At the ML-r²SCAN with HSE06 band edges level, TaV2/Si(100) (remark: this method failed a lab check) shows a ΦBn of 0.4 eV.